Estimates for ideal, clean interfaces

With ML-predicted r2SCAN+rVV10, we obtain for a TiRe(110) (Pm3̄m)/Ag₂F(011̄1) (P3̄m1) stack an ideal work of separation of 3.03 J m⁻².
Calculations on I4/mmm La2BiO2(103) on C2/m In2Ge2O7(110) with ML-predicted r2SCAN+rVV10 (remark: this method failed a lab check: work of separation) yield an ideal work of separation of 1.52 J m⁻².
Calculations on the Al(001)/LiAlO₂(100) interface with ML-predicted r2SCAN+rVV10 (remark: this method failed a lab check: a work of adhesion's change between two substrates) yield an ideal work of separation of 0.37 J m⁻².
Calculations on a CaTi₂O₄(021) (Cmcm)/MgCN₂(011̄2) (R3̄m) stack with ML-predicted r2SCAN+rVV10 (remark: this method failed a lab check: work of separation) yield an ideal work of separation of 1.61 J m⁻².
With ML-predicted r2SCAN+rVV10, we obtain for a Mg₂SiO₄(100) (Pnma)/Zn₂SnO₄(001) (Imma) [spinel (100)] stack an ideal work of separation of 1.88 J m⁻².
With ML-predicted r2SCAN+rVV10, we obtain for a Zr₂InN(0001) (P6₃/mmc)/BiOI(001) (P4/nmm) stack (remark: this method failed a lab check: work of separation) an ideal work of separation of 0.92 J m⁻².
Calculations on a Ti₂O₃(0001) (R3̄c)/Al₄C₃(0001) (R3̄m) stack with ML-predicted r2SCAN+rVV10 (remark: this method failed a lab check: work of separation) yield an ideal work of separation of 1.55 J m⁻².
With ML-predicted r2SCAN+rVV10, we obtain for an Ir₂P(110) (Fm3̄m)/Sr₂Ta₂O₇(010) (Cmcm) stack (remark: this method failed a lab check: work of separation) an ideal work of separation of 1.08 J m⁻².
Calculations on F-43m ScPtSb(110) on Fm-3m MgO(100) with ML-predicted r2SCAN+rVV10 yield an ideal work of separation of 0.67 J m⁻².
Calculations on a MgAu(110) (Pm3̄m)/Au(111) (Fm3̄m) stack with ML-predicted r2SCAN+rVV10 yield an ideal work of separation of 2.2 J m⁻².
Calculations on the Cu(001)/NbB(111) interface with ML-predicted r2SCAN+rVV10 (remark: this method has passed no lab check, and failed one on pairs that react) yield an ideal work of separation of 3.4 J m⁻².
Calculations on a WC(101̄0) (P6̄m2)/Co₂MnSi(211) (Fm3̄m) stack with ML-predicted r2SCAN+rVV10 yield an ideal work of separation of 4.18 J m⁻².
Calculations on a NiSb₂(010) (Pnnm)/TlCl(110) (Pm3̄m) stack with ML-predicted r2SCAN+rVV10 (remark: this method failed a lab check: work of separation) yield an ideal work of separation of 0.45 J m⁻².
With ML-predicted r2SCAN+rVV10, we obtain for a Mo₃Ge(110) (Pm3̄n)/Ga(111) (Cmce) stack an ideal work of separation of 4.33 J m⁻².
With ML-predicted r2SCAN+rVV10, we obtain for a Zr₂Se(100) (Pnnm)/YAlO₃(001) (Pnma) stack (remark: this method failed a lab check: work of separation) an ideal work of separation of 1 J m⁻².
Calculations on Cmmm Nb5B6(010) on Fm-3m NaBr(100) with ML-predicted r2SCAN+rVV10 (remark: this method failed a lab check: work of separation) yield an ideal work of separation of 0.63 J m⁻².
Calculations on a Nb₂Se₃(101̄) (P2₁/m)/AgScSe₂(0001) (P3̄m1) stack with ML-predicted r2SCAN+rVV10 (remark: this method failed a lab check: work of separation) yield an ideal work of separation of 0.66 J m⁻².
With ML-predicted r2SCAN+rVV10, we obtain for a NbAs(001) (I4₁md)/TaNi₂(001) (I4/mmm) stack an ideal work of separation of 4.36 J m⁻².
Calculations on the Y(0001)/InTaO₄(010) interface with ML-predicted r2SCAN+rVV10 (remark: this method failed a lab check: a work of adhesion's change between two substrates) yield an ideal work of separation of 3.29 J m⁻².
With ML-predicted r2SCAN+rVV10, we obtain for a TaMoN(001) (P4/nmm)/ZrMo₂(110) (Fd3̄m) stack an ideal work of separation of 3.01 J m⁻².
Calculations on a MgAl₂C₂(101̄1) (P3̄m1)/CdSe(101̄0) (P6₃mc) stack with ML-predicted r2SCAN+rVV10 yield an ideal work of separation of 0.67 J m⁻².
With ML-predicted r2SCAN+rVV10, we obtain for a Ta₄N₅(100) (I4/m)/Mo(110) (Im3̄m) stack an ideal work of separation of 3.7 J m⁻².
With ML-predicted r2SCAN+rVV10, we obtain for a PbS(100) (Fm3̄m)/Zn₂SnO₄(001) (Imma) [spinel (100)] stack an ideal work of separation of 1.21 J m⁻².
Calculations on a TbAs(100) (Fm3̄m)/Ca(100) (Fm3̄m) stack with ML-predicted r2SCAN+rVV10 yield an ideal work of separation of 1.81 J m⁻².